BiAlWO6 (space group Pna21, orthorhombic), T/K = 300 by ML-r2SCAN meta-GGA => frequency at 50% cumulative lattice thermal conductivity 52 cm⁻¹